Estimates, from a fitted model

For each compound: ML-estimated band-gap energy [electron volts]; ML-estimated bulk modulus B [GPa]; ML-estimated melting temperature T_m [K]
Mn$_{0.1495}$Zn$_{0.1495}$Fe$_{2.666}$O$_{4}$ is 1.84 180 1700
KSnAs2Se6 is 1.49 19.6 740
In$_{0.9}$Ga$_{0.08}$As$_{0.92}$P$_{0.1}$ is 0.58 61 1100
CsTaMoO6 [Fd-3m] is 3.20 89 1600
Li0.4Sm2Mn0.6IrO6 is 0.71 158 1700
Na$_{0.18}$K$_{0.82}$AsSe$_{2}$ is 1.92 16.8 710
CsSn$_{0.82}$Ge$_{0.18}$Br$_{3}$ is 1.87 16.8 720
Ga$_{0.06}$OsSb$_{1.94}$ is 0.31 126 1500
Rb$_{2}$ZnZr$_{2}$S$_{6}$ is 2.20 34.7 1300
In$_{1.85}$Ag$_{0.15}$Se$_{2.8}$ is 1.38 34.8 1100
N$_{2}$OTaY is 2.02 204 2300
Ca$_{2}$RbSb$_{3}$O$_{9}$ is 3.73 118 1700
Li$_{0.6}$K$_{0.4}$SbS$_{2}$O$_{8}$ is 4.66 26.4 760
In$_{2}$ZnHg$_{4}$S$_{8}$ is 1.86 48.9 1100
K$_{2}$I$_{4}$W$_{3}$O$_{20}$ is 3.51 36.5 900
KNaTe$_{0.8}$O$_{0.2}$ is 2.51 20.8 1000